At the ML-r2SCAN+rVV10 level, K$_{8}$Na$_{12}$Te$_{5}$O$_{25}$ [P$\bar{1}$] (calculated at 300 K) shows a κ$_{L}$ along c of 1.19 W/(m·K).

According to ML-r2SCAN shifted to the HSE06 gap, Bi$_{2}$OS$_{2}$ [Cmcm] has a refractive index at 589 nm of 3.90.

At the ML-r²SCAN level, Sc$_{2}$Fe$_{3}$Cu$_{3}$I$_{3}$O$_{21}$ [Pc] shows a bulk modulus −V(∂P/∂V) of 121 GPa.

At the ML-r²SCAN level, Ba$_{2}$Rh$_{3}$PdSb$_{4}$ [P$\bar{4}$m2] shows a R at λ = 450 nm of 31.7 %.

At the ML-r²SCAN level, MnFe4Zn [P2/c] shows a C$_{11}$ of 217 GPa.

At the ML-r²SCAN level, Sr3HfN3 [P63/m] shows a cell volume per atom of 21.4 Å^3/atom.

According to ML-r2SCAN and r2SCAN+rVV10, AuAsS4 [P-1] has an α$_{el}$ of 22.6 Å³ per formula unit.

At the ML-r2SCAN+rVV10 with HSE06 band edges level, HoN(100) [Fm$\bar{3}$m]/AlN(11$\bar{2}$0) [P6$_{3}$mc] (remark: 4f levels left out) shows a conduction-band edge of HoN above that of AlN of -3.41 eV.

According to ML-r²SCAN, Y$_{3}$Mg$_{2}$Ga$_{4}$ [C2/m] has a longitudinal sound velocity of 5.14 km s⁻¹.

At the ML-r2SCAN shifted to the HSE06 gap level, tetragonal Rb3MnH8 [I-42m] shows an energy at which direct absorption first reaches 1 per micrometre of 4.04 eV.

According to ML-r2SCAN+rVV10 and r2SCAN, Tl$_{2}$TiS$_{3}$ [C2/c] has an electron polaron effective mass of 2.31 m₀.

At the ML-r²SCAN level, Pt$_{5}$CuBi$_{2}$ [Pmma] shows a root-mean-square Fermi velocity of 3.92 ×10⁵ m/s.